Predictions of a model fitted to DFT for possibly hypothetical materials.

According to ML-HSE06 + SOC, the Ge0.15625Si0.84375/Sn0.09375Si0.90625 heterojunction, pseudomorphic on Ga(001) (remark: this method failed a lab check) has a valence band discontinuity ΔEv (positive if higher in Si0.84375Ge0.15625) of -0.03 eV.
According to ML-HSE06 + SOC, the Ga0.75In0.25Sb/AlSb heterojunction, pseudomorphic on GaSb(110) (remark: this method failed a lab check) has a valence band discontinuity ΔEv (positive if higher in In0.25Ga0.75Sb) of 0.53 eV.
According to ML-HSE06 + SOC, In0.1875Ga0.8125As0.5625P0.4375/GaAs0.3125P0.6875 on In0.25Al0.75P(001) (remark: this method failed a lab check) has a valence band discontinuity ΔEv (positive if higher in In0.1875Ga0.8125As0.5625P0.4375) of 0.16 eV.
According to ML-HSE06 + SOC, the In0.5Al0.4375Ga0.0625P/GaSb0.5P0.5 heterojunction, pseudomorphic on In0.125Al0.875As(001) (remark: this method failed a lab check) has a valence band discontinuity ΔEv (positive if higher in In0.5Al0.4375Ga0.0625P) of -1.01 eV.
According to ML-HSE06 + SOC, the CdTe/InSb0.125As0.875 heterojunction, pseudomorphic on GaSb(001) (remark: this method failed a lab check) has a valence band discontinuity ΔEv (positive if higher in CdTe) of 0.00 eV.
According to ML-HSE06 + SOC, the Cd0.8125Zn0.1875S/Hg0.3125Zn0.375Mg0.3125S0.6875Se0.3125 heterojunction, pseudomorphic on GaAs(001) (remark: this method failed a lab check) has a valence band discontinuity ΔEv (positive if higher in Zn0.1875Cd0.8125S) of -0.24 eV.
At the ML-HSE06 + SOC level, the GaP0.9375As0.0625/Ga0.8125In0.1875P heterojunction, pseudomorphic on GaP(001) (remark: this method failed a lab check) shows a valence band discontinuity ΔEv (positive if higher in GaAs0.0625P0.9375) of -0.05 eV.
According to ML-HSE06 + SOC, the In0.5Al0.375Ga0.125As/Al0.0625In0.9375P heterojunction, pseudomorphic on InP(110) (remark: this method failed a lab check) has a valence band discontinuity ΔEv (positive if higher in In0.5Al0.375Ga0.125As) of 0.28 eV.
According to ML-HSE06 + SOC, the Ga0.5625In0.4375As/Al0.5Ga0.5As0.5625Sb0.4375 heterojunction, pseudomorphic on In0.375Al0.625As(001) (remark: this method failed a lab check) has a valence band discontinuity ΔEv (positive if higher in In0.4375Ga0.5625As) of -0.16 eV.
At the ML-HSE06 + SOC level, the GaSb0.5As0.5/Mg0.625Zn0.375Se heterojunction, pseudomorphic on InP(001) (remark: this method failed a lab check) shows a valence band discontinuity ΔEv (positive if higher in GaAs0.5Sb0.5) of 1.85 eV.
According to ML-HSE06 + SOC, the AlP0.6875As0.3125/Ge0.0625Si0.9375 heterojunction, pseudomorphic on In0.5625Al0.4375P(001) (remark: this method failed a lab check) has a valence band discontinuity ΔEv (positive if higher in AlAs0.3125P0.6875) of -0.65 eV.
According to ML-HSE06 + SOC, In0.3125Ga0.6875P/Si0.90625Ge0.09375 on GaAs(001) (remark: this method failed a lab check) has a valence band discontinuity ΔEv (positive if higher in In0.3125Ga0.6875P) of -0.31 eV.